Estimated by a model fitted to DFT

Within ML-predicted r2SCAN+rVV10, the P6₃/mmc Nb₂AlC(0001)/P-3m1 BaMg₂Sb₂(0001) interface (remark: this method failed a lab check: work of separation) is found to have a work of separation of 2.2 J/m².
Within ML-predicted r2SCAN+rVV10, the P6₃/mmc Tc(0001)/P-3m1 CaMg₂N₂(0001) interface (remark: this method failed a lab check: work of separation) is found to have a work of separation of 2 J/m².
Within ML-predicted r2SCAN+rVV10, the Imma Zn₂SnO₄(101) [spinel (111)]/Pnnm RuSb₂(010) interface is found to have a work of separation of 0.9 J/m².
Pnma SrCaSn(100) on Pnma Sr2Si(100) was studied in ML-predicted r2SCAN+rVV10, where its work of separation equals 1.5 J/m².
Ibam SiS2(110) on Fm-3m K2SiF6(110) was studied in ML-predicted r2SCAN+rVV10, where its work of separation equals 0.2 J/m².
a Tl(0001) coating on B-terminated aluminium diboride-structured MgB₂(10−14) was studied in ML-predicted r2SCAN+rVV10 (remark: this method has passed no lab check, and failed one on pairs that react), where its work of separation equals 1.1 J/m².
the Fm-3m LuS(100)/Pm-3m CoAl(100) interface was studied in ML-predicted r2SCAN+rVV10, where its work of separation equals 3.3 J/m².
Pt(111) on LaB6(111) (calcium hexaboride structure) was studied in ML-predicted r2SCAN+rVV10 (remark: this method has passed no lab check, and failed one on pairs that react), where its work of separation equals 3.3 J/m².